Machine-learning estimates for known or invented materials (not first-principles results)

[ML-r2SCAN+rVV10] Te16H13Ti3O5S [P-1]: m_e* = 1.20 mₑ
[ML-r2SCAN+rVV10 with HSE06 band edges] Cu(111) on TiO2(110) (rutile structure): Φ_Bn = 0.49 eV
[ML-DFT (r2SCAN)] trigonal BN₃Zn₃ [P31c]: hole effective mass m_p* = 1.18 mₑ
[ML-HSE06 with spin–orbit coupling] MgS₀.₈₁₂₅Se₀.₀₆₂₅Te₀.₁₂₅/InₓGa₁₋ₓP (x = 0.25) heterostructure grown on ZnSe(001) (remark: this method failed a lab check): valence band step from In₀.₂₅Ga₀.₇₅P to MgS₀.₈₁₂₅Se₀.₀₆₂₅Te₀.₁₂₅ = -1.08 eV
[ML-DFT (r2SCAN)] film of NiMn on a-HfO₂ (remark: a learned potential made the glass; this method failed a lab check): WF_eff = 4.17 eV
[ML-DFT (r2SCAN)] triclinic Ir₇O₄₈Sr₂₄Y [P1̄]: shear modulus = 46.1 GPa
[ML-r2SCAN with HSE06 band edges] Zr₂Ga–AlGaN₂(101̄0) interface (remark: this method failed a lab check): Φ_Bn = 1.50 eV
[ML-DFT (r2SCAN)] In2Co6MoAu4 [F-43m]: electrical resistivity at 300 K = 42.8 micro-ohm cm
[ML-DFT (r2SCAN)] cubic Pu (plutonium) [Im3̄m], isolated Mn solute atom: solution energy E_sol (elemental solute reference) = 0.36 eV
[ML-DFT (r2SCAN)] cubic FeTcV₂ [Fd3̄m]: formation energy per atom = -0.18 eV/atom
[ML-r2SCAN+rVV10] bilayer Rh3Se4 (remark: this method failed a lab check): work of adhesion (W_ad) = 0.512 J m⁻²
[ML-DFT (r2SCAN)] monoclinic B₄InMgNi₂Zr [Cm]: estimated bandgap = 0.00 eV
[ML-r2SCAN+rVV10 with HSE06 band edges] HfZrO₄(001) (P1̄) [baddeleyite (001)]/Cu₃TaS₄(100) (P4̄3m) heterostructure: valence band step from Cu₃TaS₄ to HfZrO₄ = -2.34 eV
[ML-hybrid DFT (HSE06)] monoclinic CoO₃₂Rh₇V₈ [Cc]: ion-clamped dielectric constant = 7.06
[ML-DFT (r2SCAN)] YCr2 [Cmcm], (010) surface: work function φ = 3.08 eV
[ML-r2SCANh] monoclinic Ga₂S₃ (gallium sesquisulfide) [Cc]: ε(0) = 8.7
[ML-DFT (r2SCAN)] orthorhombic Au₂HfN₅V [Pna2₁]: formation energy per atom = -0.39 eV/atom
[ML-hybrid DFT (HSE06)] tetragonal LaSeF (lanthanum fluoroselenide) [P4/nmm]: estimated bandgap = 1.99 eV
[ML-DFT (r2SCAN)] monoclinic CrO₄Pa [P2/c], (111̄) surface plane: VBM depth below vacuum = 5.38 eV
[ML-r2SCAN+rVV10] Si₀.₈₄O₀.₀₇H₀.₀₉ glass (2.176 g/cm3) (remark: a learned potential made the glass): modulus of elasticity = 95 GPa
[ML-r2SCAN with hybrid band edges] a-Ti₀.₆Ga₀.₄O₁.₁N₀.₄₇ in contact with Si (remark: a learned potential made the glass; this method failed a lab check): conduction band discontinuity (Ti₀.₆Ga₀.₄O₁.₁N₀.₄₇ relative to Si) = 0.06 eV
[ML-HSE06 with spin–orbit coupling] GaAs/Zn0.125Mg0.875S0.25Se0.75 on GaAs(001) (remark: this method failed a lab check): valence band step from Zn₀.₁₂₅Mg₀.₈₇₅S₀.₂₅Se₀.₇₅ to GaAs = 1.78 eV
[ML-r2SCAN with HSE06 band edges] LaPd₅–diamond(111) interface (remark: this method failed a lab check): Φ_Bn = 3.99 eV
[ML-r2SCAN+rVV10] rhombohedral AgBiP₂Ra₂Se₁₂V₂ [R3̄]: formation energy per atom = -0.86 eV/atom